Estimated by a model fitted to DFT

Crystal & Theory & Remark & Ideal work of separation [J m⁻²] \\
\hline
YbHg(100)/ZrH₂(112) & surrogate r2SCAN+rVV10 & - & 1.87 \\
TaSb₂(001)/cubic HfO₂(111) & surrogate r2SCAN+rVV10 & this method failed a lab check: work of separation & 1.59 \\
CuAu₃(110)/PtSi(101) & surrogate r2SCAN+rVV10 & - & 2.69 \\
bcc W(100)/LuPd(100) & surrogate r2SCAN+rVV10 & - & 3.89 \\